{"formula": "non-crystalline 33.3B2O3-66.7CaO (mol%)", "xc": "ML-r²SCAN+rVV10", "remark": "a learned potential made the glass", "formation energy [eV/atom]": -3.01}
{"formula": "non-crystalline 36.1Ta2O5-63.9GeO2 (mol%)", "xc": "ML-r²SCAN+rVV10", "remark": "a learned potential made the glass", "formation energy [eV/atom]": -2.46}
{"formula": "non-crystalline Si23P34N43 (ρ = 2.027 g/cm³)", "xc": "ML-r²SCAN+rVV10", "remark": "a learned potential made the glass", "formation energy [eV/atom]": -0.51}
{"formula": "amorphous Ta42Nb32Mo19Al7 oxide", "xc": "ML-r²SCAN+rVV10", "remark": "a learned potential made the glass", "formation energy [eV/atom]": -2.84}
{"formula": "a-Ca69Ti16Mg12W3", "xc": "ML-r2SCAN", "remark": "a learned potential made the glass", "formation energy [eV/atom]": 0.17}
{"formula": "non-crystalline 73.2TeO2-22Ta2O5-4.9SiO2 (mol%)", "xc": "ML-r²SCAN+rVV10", "remark": "a learned potential made the glass", "formation energy [eV/atom]": -1.92}
{"formula": "amorphous Zr92Sc8 oxide", "xc": "ML-r²SCAN+rVV10", "remark": "a learned potential made the glass", "formation energy [eV/atom]": -3.68}
{"formula": "non-crystalline Mg39Co6N25H30 (ρ = 2.419 g/cm³)", "xc": "ML-r²SCAN+rVV10", "remark": "a learned potential made the glass", "formation energy [eV/atom]": -0.54}
{"formula": "amorphous La58Ir21Hf11Si10 oxide", "xc": "ML-r²SCAN+rVV10", "remark": "a learned potential made the glass", "formation energy [eV/atom]": -3.23}
{"formula": "a-Nb65W35", "xc": "ML-r2SCAN", "remark": "a learned potential made the glass", "formation energy [eV/atom]": 0.26}
{"formula": "non-crystalline 62SnO2-38MgO (mol%)", "xc": "ML-r²SCAN+rVV10", "remark": "a learned potential made the glass", "formation energy [eV/atom]": -2.11}
{"formula": "amorphous As71Zn17Sn12 oxide", "xc": "ML-r²SCAN+rVV10", "remark": "a learned potential made the glass", "formation energy [eV/atom]": -1.58}
{"formula": "amorphous Fe30Co64B6", "xc": "ML-r2SCAN", "remark": "a learned potential made the glass", "formation energy [eV/atom]": 0.06}
{"formula": "amorphous Al98Si2 oxide", "xc": "ML-r²SCAN+rVV10", "remark": "a learned potential made the glass", "formation energy [eV/atom]": -3.22}
{"formula": "non-crystalline 52.7B2O3-47.3MgO (mol%)", "xc": "ML-r²SCAN+rVV10", "remark": "a learned potential made the glass", "formation energy [eV/atom]": -2.67}
{"formula": "non-crystalline 61Ta2O5-39Y2O3 (mol%)", "xc": "ML-r²SCAN+rVV10", "remark": "a learned potential made the glass", "formation energy [eV/atom]": -3.37}
{"formula": "amorphous Sn45La29W26 oxide", "xc": "ML-r²SCAN+rVV10", "remark": "a learned potential made the glass", "formation energy [eV/atom]": -2.45}
{"formula": "non-crystalline 66.7SnO2-9.3Ga2O3-15.3SiO2-8.7ZnO (mol%)", "xc": "ML-r²SCAN+rVV10", "remark": "a learned potential made the glass", "formation energy [eV/atom]": -1.93}
{"formula": "a-Fe48Co23Nb13B16", "xc": "ML-r2SCAN", "remark": "a learned potential made the glass", "formation energy [eV/atom]": 0.03}
{"formula": "non-crystalline Si0.61Ti0.39O1.581N0.279", "xc": "ML-r²SCAN+rVV10", "remark": "a learned potential made the glass", "formation energy [eV/atom]": -2.75}
{"formula": "non-crystalline Si34B40N26 (ρ = 1.820 g/cm³)", "xc": "ML-r²SCAN+rVV10", "remark": "a learned potential made the glass", "formation energy [eV/atom]": -0.18}
{"formula": "amorphous Ca81Ni19", "xc": "ML-r2SCAN", "remark": "a learned potential made the glass", "formation energy [eV/atom]": 0.02}
{"formula": "amorphous Zr36Ta35Mo29 oxynitride with 9% N", "xc": "ML-r²SCAN+rVV10", "remark": "a learned potential made the glass", "formation energy [eV/atom]": -2.90}
{"formula": "amorphous As37Zn28Se35", "xc": "ML-r²SCAN+rVV10", "remark": "a learned potential made the glass", "formation energy [eV/atom]": -0.30}
{"formula": "amorphous B47Si21Ta19P13 oxide", "xc": "ML-r²SCAN+rVV10", "remark": "a learned potential made the glass", "formation energy [eV/atom]": -2.67}
{"formula": "non-crystalline 98ZrO2·2B2O3", "xc": "ML-r²SCAN+rVV10", "remark": "a learned potential made the glass", "formation energy [eV/atom]": -3.62}
{"formula": "non-crystalline 71.9SiO2-19.8Li2O-8.4ZrO2 (mol%)", "xc": "ML-r²SCAN+rVV10", "remark": "a learned potential made the glass", "formation energy [eV/atom]": -2.91}
{"formula": "non-crystalline 69ZnO·31MgO", "xc": "ML-r²SCAN+rVV10", "remark": "a learned potential made the glass", "formation energy [eV/atom]": -1.91}
{"formula": "amorphous Ge11Se48Te41", "xc": "ML-r²SCAN+rVV10", "remark": "a learned potential made the glass", "formation energy [eV/atom]": 0.01}
{"formula": "non-crystalline Ge8As9Te83", "xc": "ML-r²SCAN+rVV10", "remark": "a learned potential made the glass", "formation energy [eV/atom]": 0.11}
{"formula": "amorphous Ge44Ga42Al14 oxide", "xc": "ML-r²SCAN+rVV10", "remark": "a learned potential made the glass", "formation energy [eV/atom]": -2.00}
{"formula": "a-Ni63Hf17Si20", "xc": "ML-r2SCAN", "remark": "a learned potential made the glass", "formation energy [eV/atom]": -0.48}